Values estimated by a neural network (not first-principles results)

MgS (magnesium sulfide) (space group R3m), substitutional P on the S site, growth conditions giving the lowest defect formation energy by ML-r²SCAN with HSE06 band edges (remark: further charges may be stable) -> defect formation energy at mid-gap 1.47 eV
HgZn₂Se₃ (space group Cc), substitutional As on the Se site by an ML model of the study of a defect (r²SCAN+rVV10, against HSE06's band edges, with one trapped carrier's self-interaction removed) (remark: further charges may be stable) -> defect formation energy at mid-gap under the most favorable growth conditions 0.94 eV
ZnTe (zinc telluride), interstitial H by an ML model of the study of a defect (r²SCAN, against HSE06's band edges) (remark: further charges may be stable) -> defect formation energy at mid-gap under the most favorable growth conditions 2.21 eV
Sr₄Zr₃SnO₁₂ (space group P1̄), Sn-on-Zr antisite, growth conditions giving the lowest defect formation energy by ML-r²SCAN with HSE06 band edges (remark: further charges may be stable) -> defect formation energy at mid-gap -0.08 eV
Al₂S₃ (aluminium sulfide) (space group I4₁/amd), substitutional F on the S site, growth conditions giving the lowest defect formation energy by ML-r²SCAN with HSE06 band edges (remark: further charges may be stable) -> defect formation energy at mid-gap 0.20 eV
MoSeS (molybdenum sulfide selenide) (space group P3̄m1), substitutional Ge on the Se site by an ML model of the study of a defect (r²SCAN+rVV10, against HSE06's band edges) (remark: further charges may be stable) -> defect formation energy at mid-gap under the most favorable growth conditions 1.33 eV
WS₂ (tungsten disulfide) (space group P6₃/mmc), substitutional Fe on the W site, growth conditions giving the lowest defect formation energy by ML-r²SCAN+rVV10 with HSE06 band edges (remark: further charges may be stable) -> defect formation energy at mid-gap 2.27 eV
Ba4MgSi2N6 (space group Fddd), Cu on Mg's site, in the growth that favours it most by ML-r²SCAN with HSE06 band edges (remark: further charges may be stable) -> defect formation energy at mid-gap 1.51 eV
Ge (germanium) (space group Fd3̄m), substitutional Mn by an ML model of the study of a defect (r²SCAN, against HSE06's band edges) (remark: further charges may be stable) -> defect formation energy at mid-gap under the most favorable growth conditions 1.74 eV
Bi₄Ti₃O₁₂ (bismuth titanate) (space group Pc), substitutional Al on the Ti site, growth conditions giving the lowest defect formation energy by ML-r²SCAN with HSE06 band edges (remark: further charges may be stable) -> defect formation energy at mid-gap 0.04 eV
Nd3ScB2H2O10 (space group Cmc21), Nd on Sc's site, in the growth that favours it most by ML-r²SCAN with HSE06 band edges (remark: further charges may be stable) -> defect formation energy at mid-gap 0.90 eV
WSe₂ (tungsten diselenide) (space group P6₃/mmc), substitutional As on the Se site, growth conditions giving the lowest defect formation energy by ML-r²SCAN+rVV10 with HSE06 band edges (remark: further charges may be stable) -> defect formation energy at mid-gap 0.31 eV
HgWO₄ (mercury tungstate) (space group C2/m), Hg vacancy, growth conditions giving the lowest defect formation energy by ML-r²SCAN with HSE06 band edges (remark: further charges may be stable) -> defect formation energy at mid-gap 2.05 eV
BaF₂ (barium fluoride) (space group Fm3̄m), substitutional La on the Ba site, growth conditions giving the lowest defect formation energy by ML-r²SCAN with HSE06 band edges (remark: further charges may be stable) -> defect formation energy at mid-gap -2.67 eV
TiGeO₄ (space group P2/c), Ti-on-O antisite, growth conditions giving the lowest defect formation energy by ML-r²SCAN with HSE06 band edges (remark: further charges may be stable) -> defect formation energy at mid-gap 1.70 eV
SrMg₂P₂ (space group P3̄m1), Mg-on-Sr antisite, growth conditions giving the lowest defect formation energy by ML-r²SCAN+rVV10 with HSE06 band edges (remark: further charges may be stable) -> defect formation energy at mid-gap 0.71 eV
AgAuS3 (space group P21/c), interstitial H by an ML model of the study of a defect (r²SCAN+rVV10, against HSE06's band edges) (remark: further charges may be stable) -> defect formation energy at mid-gap under the most favorable growth conditions 1.09 eV
Mo2NCl9 (space group P21/c), interstitial Be by an ML model of the study of a defect (r²SCAN+rVV10, against HSE06's band edges) (remark: further charges may be stable) -> defect formation energy at mid-gap under the most favorable growth conditions 0.58 eV
SrNb₈O₁₄ (space group Pbam), interstitial As by an ML model of the study of a defect (r²SCAN, against HSE06's band edges) (remark: further charges may be stable) -> defect formation energy at mid-gap under the most favorable growth conditions 4.16 eV
Ba₂Si₂AsP₃ (space group C2), interstitial Zn, growth conditions giving the lowest defect formation energy by ML-r²SCAN with HSE06 band edges (remark: further charges may be stable) -> defect formation energy at mid-gap 1.79 eV
NaBr·2H₂O (space group P2₁/c), substitutional Mg on the Na site, growth conditions giving the lowest defect formation energy by ML-r²SCAN+rVV10 with HSE06 band edges (remark: further charges may be stable) -> defect formation energy at mid-gap 1.61 eV
Ag2HgGeTe3S (space group Cm), interstitial H by an ML model of the study of a defect (r²SCAN+rVV10, against HSE06's band edges) (remark: further charges may be stable) -> defect formation energy at mid-gap under the most favorable growth conditions 1.20 eV
BaMgMo₃O₈ (space group P6₃mc), substitutional Cl on the O site, growth conditions giving the lowest defect formation energy by ML-r²SCAN with HSE06 band edges (remark: further charges may be stable) -> defect formation energy at mid-gap 1.17 eV
CdZn4Te5 (space group P3m1), Sb on Te's site by an ML model of the study of a defect (r²SCAN+rVV10, against HSE06's band edges, with one trapped carrier's self-interaction removed) (remark: further charges may be stable) -> defect formation energy at mid-gap under the most favorable growth conditions 0.34 eV
YSb₃S₆ (space group P2₁/m), Sb vacancy, growth conditions giving the lowest defect formation energy by ML-r²SCAN+rVV10 with HSE06 band edges (remark: further charges may be stable) -> defect formation energy at mid-gap 0.62 eV
Ba₂GeSb₄S₁₀ (space group P4₂/mbc), substitutional Sn on the Sb site, growth conditions giving the lowest defect formation energy by ML-r²SCAN+rVV10 with HSE06 band edges (remark: further charges may be stable) -> defect formation energy at mid-gap 0.32 eV
AgAlSi₂As₄ (space group I4̄2m), substitutional Cl on the As site, growth conditions giving the lowest defect formation energy by ML-r²SCAN with HSE06 band edges (remark: further charges may be stable) -> defect formation energy at mid-gap 1.76 eV
Zn₃TeSe₂ (space group Cc), substitutional Cl on the Se site, growth conditions giving the lowest defect formation energy by ML-r²SCAN+rVV10 with HSE06 band edges (remark: further charges may be stable) -> defect formation energy at mid-gap 0.55 eV
Ca₂HfO₄ (space group Pbam), substitutional N on the O site, growth conditions giving the lowest defect formation energy by ML-r²SCAN with HSE06 band edges (remark: further charges may be stable) -> defect formation energy at mid-gap 1.32 eV
WPtSe4 (space group P-6m2), Se vacancy, in the growth that favours it most by ML-r²SCAN+rVV10 with HSE06 band edges (remark: further charges may be stable) -> defect formation energy at mid-gap 2.16 eV
Sn₇GeO₁₆ (space group Immm), substitutional Ga on the Ge site by an ML model of the study of a defect (r²SCAN, against HSE06's band edges, with one trapped carrier's self-interaction removed) (remark: further charges may be stable) -> defect formation energy at mid-gap under the most favorable growth conditions 1.27 eV
LaAu5S4 (space group P-1), interstitial S, in the growth that favours it most by ML-r²SCAN with HSE06 band edges (remark: further charges may be stable) -> defect formation energy at mid-gap 1.05 eV